Approximate values from a learned model (not simulated directly)

| crystal | symmetry | case | theory | remark | result |
|---|---|---|---|---|---|
| CeHf3PtW6O28 | #33 | (320) facet | ML-r²SCAN | - | ionisation energy 7.47 eV |
| CaScHfN3 | #44 | neutral vacant N site, N-rich regime | ML-r²SCAN | - | formation enthalpy 3.24 eV |
| Cs(BF4)F | P-1 | - | ML-r²SCAN | - | formation energy from the elements -2.79 eV/atom |
| Y3Ni2 | #65 | - | ML-r²SCAN | - | plasma energy ħω_p 2.72 eV |
| 1L WS2 in contact with NbN(100) | - | - | ML-r²SCAN+rVV10 | - | unrelaxed work of adhesion 1.01 J m⁻² |
| SrBi2Se4 | R-3m | (0001) surface | ML-r²SCAN+rVV10 | - | ionisation energy 6.28 eV |
| amorphous Sb54Te23Se23 | - | - | ML-r²SCAN+rVV10 | a learned potential made the glass | Young's modulus E 23.4 GPa |
| BaAu2SnS4 | #20 | (001) facet, from the bulk band edges | ML-r²SCAN+rVV10 | - | ionisation energy 3.92 eV |
| Li6Ca3Zn3Ag2Ge9 | Amm2 | - | ML-r²SCAN | - | shear modulus G 35.8 GPa |
| germanium-silicon-antimony-tellurium-selenium glass (19 at.% Ge, 8 at.% Si, 23 at.% Sb, 44 at.% Te and 6 at.% Se) | - | - | an ML model of a learned potential | - | dens. 5.31 g/cm3 |
| film of TiIr3(100) on InPO4(112) | - | - | ML-r²SCAN+rVV10 | this method failed a lab check | work of separation 2.10 J m⁻² |
| potassium pentafluorotellurate(IV) (KTeF5) | #9 | - | ML-r²SCAN | - | effective mass of a hole (m*_h) 9.0 m₀ |
| Sc4As3Se | P-6m2 | (10-10) surface | ML-r²SCAN | - | electron work function 3.98 eV |
| V3Cr2Ni | #143 | - | ML-r²SCAN | - | shear modulus G 86 GPa |
| K3NaCe2S6 | #12 | - | ML-HSE | - | high-frequency dielectric constant 4.64 |
| V3Mo3Au2 | #155 | - | ML-r²SCAN | - | shear modulus G 90 GPa |